Estimates, from a fitted model

Columns: ML-estimated energy gap [electronvolts]; ML-estimated thermal conductivity [W/(cm K)]; ML-estimated Debye temperature [K]; ML-estimated atomic volume [Å³ per atom]
Cs2AgBiBr5.2I0.8: 2.2 0.0031 133 37
Sr8.007Ge2.043Bi7.899Sb0.05Se24: 0.70 0.0046 192 28
NbO7PrTb2: 3.7 0.009 432 13.7
LiZnAsS4: 2.6 0.025 275 22
AlAs0.94P0.06: 2.2 0.33 397 23
Ag4In15S2ScSe24: 1.3 0.012 180 28
LiCu0.06Al0.94B14: 1.7 0.21 1211 7.8
Li2Al1.6In0.4SiSe6: 3.2 0.015 247 24
Sn0.59Ge0.41Se: 1.0 0.008 193 25
Eu0.98Sn0.02La2S4: 1.7 0.011 269 24
Ba2O2Se2Sn: 2.1 0.012 213 25
GeSi3Te4: 1.0 0.018 201 28
Zn0.3Mg0.7S: 4.4 0.048 359 21
Ge0.7Te0.2Pb0.8Se0.3: 0.37 0.058 153 27
HgSc4Se7: 1.0 0.014 229 24
AgS6SbTi2: 1.0 0.009 260 20
Al15Nd3O37Sn5: 5.3 0.034 624 10.5
FeI1.4F0.6: 3.8 0.014 158 27
BaLiNd5O9: 4.7 0.013 373 14.9
Ba3Mn2Te7: 0.55 0.013 166 34
Ba0.6Pb0.4BiO2Br: 2.9 0.0075 188 22
scandium tribromide: 4.0 0.017 165 30
Si0.24SPb0.76: 1.8 0.0067 176 25
LiSbS1.6Se0.4: 1.3 0.012 240 22
Ge6K2O13 (C2/m): 4.8 0.042 457 13.0
NdCuTe0.75W0.25O: 1.8 0.018 242 18.6
La1.96Nd0.04Se3: 1.8 0.011 243 27
TiB0.3Ni0.7O3: 2.5 0.031 623 9.8
Ge0.05Ti0.95O2: 3.2 0.054 700 10.8
Eu0.4Sr0.6In2As2: 0.18 0.020 222 27
CdGa4S7: 3.4 0.020 281 22
ClO8Sb3Sn4: 2.3 0.026 256 18.5